{"compound": "Zr3Sc3FeAg", "space_group": "Pbam", "method": "ML-r2SCAN meta-GGA", "−Re(ε)/Im(ε) at a wavelength of 633 nm": 0.07}
{"compound": "Ba3RhZn3", "space_group": "C2/m", "method": "ML-r2SCAN meta-GGA", "−Re(ε)/Im(ε) at a wavelength of 633 nm": 0.28}
{"compound": "LaFeAlGe2", "space_group": "P3m1", "method": "ML-r2SCAN meta-GGA", "−Re(ε)/Im(ε) at a wavelength of 633 nm": 0.02}
{"compound": "Zn3Pt2Au", "space_group": "P4/mmm", "method": "ML-r2SCAN meta-GGA", "−Re(ε)/Im(ε) at a wavelength of 633 nm": 0.89}
{"compound": "Li2Ba2Zn15", "space_group": "R-3m", "method": "ML-r2SCAN meta-GGA", "−Re(ε)/Im(ε) at a wavelength of 633 nm": 0.48}
{"compound": "Zr5Cu2Rh", "space_group": "I4/mcm", "method": "ML-r2SCAN meta-GGA", "−Re(ε)/Im(ε) at a wavelength of 633 nm": 0.32}
{"compound": "CuPd2Ag", "space_group": "P4/mmm", "method": "ML-r2SCAN meta-GGA", "−Re(ε)/Im(ε) at a wavelength of 633 nm": 0.45}
{"compound": "La2Ni4FIn3", "space_group": "R-3m", "method": "ML-r2SCAN meta-GGA", "−Re(ε)/Im(ε) at a wavelength of 633 nm": 0.25}